# Output of a DFT surrogate for real and hypothetical materials (not calculations)

Calculations on a neutral vacant Se site (VSe) in tetragonal Ti$_5$SiSe$_4$ (I4/m, #87) (Se-rich conditions) with ML-DFT (r2SCAN) yield an E$_f$ of 3.88 eV.

With ML-DFT (r2SCAN), we obtain for a neutral vacant O site (VO) in orthorhombic Co$_3$OsO$_8$ (Immm, #71) (O-rich conditions) an E$_f$ of 2.34 eV.

With ML-DFT (r2SCAN), we obtain for a neutral S vacancy in V3S (P42/nbc) (S-rich) an E$_f$ of 3.85 eV.

Calculations on a neutral Mg vacancy in Ba4Mg3 (I4/mmm) (Mg-rich) with ML-DFT (r2SCAN) yield an E$_f$ of 0.44 eV.

With ML-DFT (r2SCAN), we obtain for a neutral vacant O site (VO) in triclinic C$_{14}$H$_{11}$NO$_2$ (P-1, #2) (O-rich conditions) an E$_f$ of 2.87 eV.

Calculations on a neutral Na vacancy in NaCdTbBr6 (R3) (Na-rich) with ML-r2SCAN+rVV10 yield an E$_f$ of 4.78 eV.

Calculations on a neutral Co vacancy in Co3Pt (Pm-3m) (Co-rich) with ML-DFT (r2SCAN) yield an E$_f$ of 1.46 eV.

Calculations on a neutral vacant Mg site (VMg) in rhombohedral MgAl$_4$Zn$_4$Cd$_4$Se$_{15}$ (R3m, #160) (Mg-rich conditions) with ML-DFT (r2SCAN) yield an E$_f$ of 4.33 eV.

With ML-DFT (r2SCAN), we obtain for a neutral vacant O site (VO) in monoclinic K$_2$Ni$_2$B$_{12}$O$_{21}$ (C2/c, #15) (O-rich conditions) an E$_f$ of 6.03 eV.

Calculations on a neutral vacant Pb site (VPb) in tetragonal Zr$_5$AlPb$_2$ (I4/mcm, #140) (Pb-rich conditions) with ML-DFT (r2SCAN) yield an E$_f$ of 3.36 eV.

Calculations on a neutral vacant O site (VO) in tetragonal SrNb$_7$O$_9$ (P4/mmm, #123) (O-rich conditions) with ML-DFT (r2SCAN) yield an E$_f$ of 5.48 eV.

With ML-DFT (r2SCAN), we obtain for a neutral O vacancy in Gd8Cr7O24 (P-1) (O-rich) an E$_f$ of 4.02 eV.

Calculations on a neutral Fe vacancy in Fe3Ir (Fm-3m) (Fe-rich) with ML-DFT (r2SCAN) yield an E$_f$ of 1.67 eV.

With ML-hybrid DFT (HSE06), we obtain for a neutral O vacancy in Ca3V4Ag6Ge3O22 (I-4) (O-rich) an E$_f$ of 2.71 eV.

Calculations on a neutral vacant O site (VO) in trigonal Tl$_3$YAs$_2$O$_6$ (P-3m1, #164) (O-rich conditions) with ML-DFT (r2SCAN) yield an E$_f$ of 3.60 eV.

With ML-DFT (r2SCAN), we obtain for a neutral In vacancy in Mg2In2Te5 (C2) (In-rich) an E$_f$ of 3.05 eV.

With ML-r2SCAN+rVV10, we obtain for a neutral vacant O site (VO) in orthorhombic K$_2$Se$_2$O$_7$ (Imma, #74) (O-rich conditions) an E$_f$ of 0.63 eV.

Calculations on a neutral vacant Cs site (VCs) in orthorhombic Cs$_2$Cd$_3$Te$_4$ (Ibam, #72) (Cs-rich conditions) with ML-r2SCAN+rVV10 yield an E$_f$ of 3.63 eV.

With ML-r2SCAN+rVV10, we obtain for a neutral vacant Ga site (VGa) in triclinic Cs$_2$Rb$_7$Ga$_7$PoBr$_{34}$ (P1, #1) (Ga-rich conditions) an E$_f$ of 4.26 eV.

With ML-DFT (r2SCAN), we obtain for a neutral vacant N site (VN) in monoclinic ZnSc$_4$HfN$_6$ (C2/m, #12) (N-rich conditions) an E$_f$ of 2.77 eV.

Calculations on a neutral vacant O site (VO) in monoclinic KBa$_2$La$_4$Si$_8$O$_{24}$ (C2/m, #12) (O-rich conditions) with ML-DFT (r2SCAN) yield an E$_f$ of 5.10 eV.

Calculations on a neutral vacant S site (VS) in cubic potassium thioantimonite (P2$_1$3, #198) (S-rich conditions) with ML-DFT (r2SCAN) yield an E$_f$ of 2.48 eV.

Calculations on a neutral N vacancy in Sc4TaN5 (C2/m) (N-rich) with ML-DFT (r2SCAN) yield an E$_f$ of 4.08 eV.

With ML-DFT (r2SCAN), we obtain for a neutral Al vacancy in MnFe6Al (Cmmm) (Al-rich) an E$_f$ of 2.73 eV.

Calculations on a neutral vacant Ge site (VGe) in hexagonal Sc$_5$GeN$_4$ (P6$_3$/mmc, #194) (Ge-rich conditions) with ML-DFT (r2SCAN) yield an E$_f$ of 1.65 eV.

Calculations on a neutral vacant Cu site (VCu) in tetragonal Cu$_2$SiSbRh$_4$ (P4mm, #99) (Cu-rich conditions) with ML-DFT (r2SCAN) yield an E$_f$ of 0.45 eV.

With ML-DFT (r2SCAN), we obtain for a neutral Mg vacancy in Ca2Mg12Pd7 (P-6) (Mg-rich) an E$_f$ of 1.36 eV.

Calculations on neutral V_{Se} in lanthanum scandium chromium selenide La₂ScCrSe₆ (P2₁/c) (Se-rich chemical potentials) with ML-DFT (r2SCAN) yield an E$_f$ of 2.77 eV.

Calculations on a neutral vacant Te site (VTe) in tetragonal Ga$_2$GeTe (I-42d, #122) (Te-rich conditions) with ML-DFT (r2SCAN) yield an E$_f$ of 3.35 eV.

With ML-hybrid DFT (HSE06), we obtain for a neutral vacant O site (VO) in rhombohedral nickel stannate (R-3, #148) (O-rich conditions) an E$_f$ of 4.15 eV.

Calculations on a neutral vacant Sb site (VSb) in tetragonal CaMg$_5$Sb$_4$ (I-4, #82) (Sb-rich conditions) with ML-DFT (r2SCAN) yield an E$_f$ of 3.21 eV.

Calculations on a neutral vacant S site (VS) in cubic MgBe$_3$S$_4$ (P-43m, #215) (S-rich conditions) with ML-DFT (r2SCAN) yield an E$_f$ of 4.89 eV.